Estimates for ideal, clean interfaces

## P-62m Pd2Si(0001) on P-3m1 Sc2C(10-10)
ML-estimated r2SCAN+rVV10 results
work of separation W_sep: 2.95 J/m^2

## BeO(0001)A/Te2O5(001)
ML-estimated r2SCAN+rVV10 results
work of separation W_sep: 2 J/m^2

## Tl(0001)/α-silicon nitride-structured Si3N4(10−10) stack
ML-estimated r2SCAN+rVV10 results
remark: this method failed its lab check
work of separation W_sep: 1.08 J/m^2

## Si(100)/LaN(100)
ML-estimated r2SCAN+rVV10 results
work of separation W_sep: 3.33 J/m^2

## TbHg(111)/Pt(100)
ML-estimated r2SCAN+rVV10 results
work of separation W_sep: 4.56 J/m^2

## DyH2(110)/Cs2PtC2(10-10)
ML-estimated r2SCAN+rVV10 results
remark: this method failed a lab check: work of separation
work of separation W_sep: 0.51 J/m^2

## Im-3m Li(111) on R-3c Al2O3(0001)
ML-estimated r2SCAN+rVV10 results
remark: this method failed a lab check: work of separation
work of separation W_sep: 2.43 J/m^2

## NaI(110)/cubic ZnS(110)
ML-estimated r2SCAN+rVV10 results
work of separation W_sep: 0.36 J/m^2

## Pnma NiSi(111) on Fm-3m Th(111)
ML-estimated r2SCAN+rVV10 results
work of separation W_sep: 3.63 J/m^2

## Fm-3m Rh(110) on P63mc CdSe(10-10)
ML-estimated r2SCAN+rVV10 results
remark: this method failed a lab check: work of separation
work of separation W_sep: 2.03 J/m^2

## Fd-3m HfMo2(111) on F-43m InSb(110)
ML-estimated r2SCAN+rVV10 results
remark: this method failed a lab check: work of separation
work of separation W_sep: 2.76 J/m^2

## TbHg(110)/Li2Se(111)
ML-estimated r2SCAN+rVV10 results
remark: this method failed a lab check: work of separation
work of separation W_sep: 0.75 J/m^2

## P-6m2 MoC(10-10) on P-4m2 InGaSb2(001) [zincblende (100)]
ML-estimated r2SCAN+rVV10 results
remark: this method failed a lab check: work of separation
work of separation W_sep: 1.75 J/m^2

## Ag2BaSnSe4(001)/LiCl(100)
ML-estimated r2SCAN+rVV10 results
work of separation W_sep: 0.3 J/m^2

## Ti5Se4(100)/hexagonal GaN(10-10)
ML-estimated r2SCAN+rVV10 results
remark: this method failed a lab check: work of separation
work of separation W_sep: 0.72 J/m^2

## MnIr(112)/BaCO3(001)
ML-estimated r2SCAN+rVV10 results
remark: this method failed a lab check: work of separation
work of separation W_sep: 0.85 J/m^2

## Al(111)/ReB2(10−10) stack
ML-estimated r2SCAN+rVV10 results
remark: this method has passed no lab check, and failed one on pairs that react
work of separation W_sep: 3.5 J/m^2

## P63mc AlN(0001)A on I41/amd TbVO4(100)
ML-estimated r2SCAN+rVV10 results
work of separation W_sep: 1.76 J/m^2

## Hf(10-10)/TaB2(0001)
ML-estimated r2SCAN+rVV10 results
work of separation W_sep: 6.93 J/m^2

## BaZnO2(10-10)/CdSnAs2(101)
ML-estimated r2SCAN+rVV10 results
work of separation W_sep: 0.8 J/m^2

## P63mc MoN(11-20) on Fd-3m NdPt2(111)
ML-estimated r2SCAN+rVV10 results
work of separation W_sep: 3.75 J/m^2

## Au(111)/NbGa3(101)
ML-estimated r2SCAN+rVV10 results
work of separation W_sep: 2.67 J/m^2

## Rh(001)/Zr-ended CaZrO3(010) stack
ML-estimated r2SCAN+rVV10 results
remark: this method failed a lab check: a work of adhesion's change between two substrates
work of separation W_sep: 1.79 J/m^2

## Ti3SiC2(10-12)/ScB2(10-11)
ML-estimated r2SCAN+rVV10 results
work of separation W_sep: 3.69 J/m^2

## body-centered cubic W(100)/hexagonal MoTe2(0001)
ML-estimated r2SCAN+rVV10 results
remark: this method failed a lab check: work of separation
work of separation W_sep: 1.79 J/m^2

## TiIr3(111)/TiO2(101) (P42/mnm)
ML-estimated r2SCAN+rVV10 results
remark: this method failed a lab check: work of separation
work of separation W_sep: 2.22 J/m^2

## Ti(0001)/Sn-ended Zr2SnC(0001) stack
ML-estimated r2SCAN+rVV10 results
remark: this method has passed no lab check, and failed one on pairs that react
work of separation W_sep: 3.66 J/m^2

## Fddd TiSi2(001) on Cmcm YSi(001)
ML-estimated r2SCAN+rVV10 results
work of separation W_sep: 2.07 J/m^2

## BAs(110)/Ba2ZrS4(001)
ML-estimated r2SCAN+rVV10 results
work of separation W_sep: 0.74 J/m^2

## CuAu(101)/MgSe2(110)
ML-estimated r2SCAN+rVV10 results
remark: this method failed a lab check: work of separation
work of separation W_sep: 1.18 J/m^2

## Re(10-10)/CoSi(111)
ML-estimated r2SCAN+rVV10 results
work of separation W_sep: 4.63 J/m^2

## Y2C3(100)/ScRh3(100)
ML-estimated r2SCAN+rVV10 results
work of separation W_sep: 3.55 J/m^2